1. LiBaIrF6 (P-31c): ML-r²SCAN predicted least direct gap 3.08 eV